Estimated by a model fitted to DFT

Crystal, System, Functional, Remark, Result
4H-SiC, Hf(C)-N(C) associate, ML-hybrid DFT (HSE06), shallow levels aren't counted, transition level above valence band (+2/+1) 0.95 eV
gallium nitride (GaN), Fe(Ga)-Ti(Ga) associate, ML-predicted hybrid DFT (HSE06), shallow levels aren't counted, transition level above valence band (+1/0) 2.11 eV